{"formula": "LiLaI2Br8", "sg": "P-1", "xc": "ML-r2SCAN+rVV10 shifted to the HSE06 gap", "E_onset (direct absorption, α = 10/μm) [eV]": 2.93}